Estimated by a model fitted to DFT

formula & theory & remark & ideal work of separation [J/m²] \\
\hline
Ge(111) [Fd3̄m] covered by Cd(0001) [P6₃/mmc] & ML-r2SCAN+rVV10 & this method failed a lab check: work of separation & 1.36 \\
Pa(110) [I4/mmm] covered by TaN(112̄0) [P6̄m2] & ML-r2SCAN+rVV10 & - & 4.56 \\
TaB₂(0001) [P6/mmm] covered by Pd₇Se₂(100) [P2₁/c] & ML-r2SCAN+rVV10 & - & 4.25 \\
Pm-3n V3Sn(100) on Fm-3m CaO(100) & ML-r2SCAN+rVV10 & this method failed a lab check: work of separation & 1.72 \\
Fm-3m LaSe(100) on P3221 CaIr2P2(10-10) & ML-r2SCAN+rVV10 & this method failed a lab check: work of separation & 1.57 \\
PbBi₂S₄(001) [Pnma] covered by Al(110) [Fm3̄m] & ML-r2SCAN+rVV10 & this method failed a lab check: work of separation & 1.11 \\
Cmce Ga(001) on P4/mmm CoPt(001) & ML-r2SCAN+rVV10 & - & 3.92 \\
SiC(100) [F4̄3m] covered by Co₂FeSi(100) [Fm3̄m] & ML-r2SCAN+rVV10 & this method failed a lab check: work of separation & 4.59 \\
Cd₂GeAs₄(001) [Pnma] covered by Rh(100) [Fm3̄m] & ML-r2SCAN+rVV10 & this method failed a lab check: work of separation & 2.72 \\
Ba(110) on MoB₂(011̄2) & ML-r2SCAN+rVV10 & this method has passed no lab check, and failed one on pairs that react & 2.2 \\
Cu(100) [Fm3̄m] covered by MoSi₂(101) [I4/mmm] & ML-r2SCAN+rVV10 & - & 3.32 \\
Fm-3m TbAs(100) on Cmcm BaPdS2(010) & ML-r2SCAN+rVV10 & this method failed a lab check: work of separation & 0.71 \\
Fm-3m KCl(110) on Immm Rb2PtS2(011) & ML-r2SCAN+rVV10 & - & 0.52 \\
Bi₂SiO₅(100) [Cmc2₁] covered by SrPd₂(100) [Fd3̄m] & ML-r2SCAN+rVV10 & this method failed a lab check: work of separation & 2.49 \\
F-43m GaAs(110) on R-3m TlBiTe2(01-12) & ML-r2SCAN+rVV10 & - & 0.55 \\
Nb(110) on Pt-ended PtCoO2(0001) (delafossite structure) & ML-r2SCAN+rVV10 & this method has passed no lab check, and failed one on pairs that react & 6.67 \\